Estimates, from a fitted model

Columns: ML-estimated α_L [ppm/K]; ML-estimated polycrystalline bulk modulus [GPa]
CdAs2O4 | 14.2 41.2
LaSmO3 | 10.2 136
RbCaBr3 | 33.7 17.7
La4Ga2.25Al0.75O9.78 | 8.4 124
LaSi3 | 12.5 79
Dy2ZnO4 | 8.0 136
Ba4ErB3O10 (Cm, no. 8) | 11.4 78
Yb4Sn3O12 | 8.0 183
Cr5SiB2 | 9.5 220
YMn2In (Fm-3m, no. 225) | 14.5 70
NdTi6S3N7 | 9.4 168
Cl4Sn | 28.6 8.1
TlNdNb2O7 | 8.5 114
Ir0.84Re0.16 | 5.9 360
Ga0.7Co0.3 (Fm-3m) | 14.6 128
CuCl0.2Br0.8 | 14.6 38.1